Estimated by a model fitted to DFT

With estimated DFT-HSE06, we obtain for the Pt(C)–B(Si) center in 4H-SiC (remark: shallow levels aren't counted) a transition level above valence band (+1/0) of 1.41 eV.